Values estimated by a neural network for known or invented materials

## As2 Hf1 Sr1 (No. 166)
ML-DFT-r2SCAN results
interband ε2 (5 eV): 10.1

## Al3 In3 Pt1 Rh2 (No. 189)
ML-DFT-r2SCAN results
interband ε2 (5 eV): 9.0